A fitted model's guesses for real and hypothetical materials (not first-principles results)

NaSr3Ag15Ge6B6 (space group Immm); ML-r2SCAN; electron-phonon resistivity at 300 K: 41 μΩ·cm
Mn2VSe4 (space group C2/m); ML-PBEsol; electron-phonon resistivity at 300 K: 115 μΩ·cm
Au10Pt9Sr4 (space group Pmmm); ML-PBEsol; electron-phonon resistivity at 300 K: 17 μΩ·cm
ordered Ta0.5Nb0.5N (space group P63mc); ML-r2SCAN; electron-phonon resistivity at 300 K: 33 μΩ·cm
AuZn12 (space group I4/mmm); ML-r2SCAN; electron-phonon resistivity at 300 K: 10 μΩ·cm
CuMnPd14 (space group Cc); ML-r2SCAN; electron-phonon resistivity at 300 K: 17 μΩ·cm
YbIrGa5 (space group P4/mmm); ML-PBEsol+SOC; electron-phonon resistivity at 300 K: 19 μΩ·cm
Ag2Sn (space group Pnma); ML-r2SCAN; electron-phonon resistivity at 300 K: 14 μΩ·cm
Ir2RuTe6 (space group C2/m); ML-PBEsol; electron-phonon resistivity at 300 K: 48 μΩ·cm
CoMn4Ni4Pd5W2 (space group P4/mmm); ML-PBEsol; electron-phonon resistivity at 300 K: 19 μΩ·cm
Ba6Cd3Hg2In6 (space group I4/mmm); ML-r2SCAN; electron-phonon resistivity at 300 K: 98 μΩ·cm
BaCo6Ga8In3Sr2 (space group Pm); ML-r2SCAN; electron-phonon resistivity at 300 K: 81 μΩ·cm
B2C2Co6HfW (space group P63mc); ML-PBEsol; electron-phonon resistivity at 300 K: 64 μΩ·cm
NNb2Se2 (space group R-3m); ML-r2SCAN; electron-phonon resistivity at 300 K: 91 μΩ·cm
CoMg2Si3 (space group P63/mmc); ML-PBEsol+SOC; electron-phonon resistivity at 300 K: 24 μΩ·cm
Gd5In2P6Pb3 (space group Imm2); ML-r2SCAN; electron-phonon resistivity at 300 K: 51 μΩ·cm
Y2PtSi2 (space group Immm); ML-r2SCAN; electron-phonon resistivity at 300 K: 44 μΩ·cm
Ag7In49Zn8 (space group I4/mmm); ML-PBEsol; electron-phonon resistivity at 300 K: 27 μΩ·cm
Zr7TiH15 (space group R-3m); ML-r2SCAN; electron-phonon resistivity at 300 K: 42 μΩ·cm
W2Y (space group Fd-3m); ML-r2SCAN; electron-phonon resistivity at 300 K: 29 μΩ·cm
GeHf (space group Fm-3m); ML-PBEsol+SOC; electron-phonon resistivity at 300 K: 26 μΩ·cm
Co3ErNi2 (space group P6/mmm); ML-r2SCAN; electron-phonon resistivity at 300 K: 17 μΩ·cm
Ag10Al9Au6Ga10 (space group Amm2); ML-PBEsol; electron-phonon resistivity at 300 K: 18 μΩ·cm
Al4Ga2Sc2Sn6Y (space group P-3m1); ML-r2SCAN; electron-phonon resistivity at 300 K: 23 μΩ·cm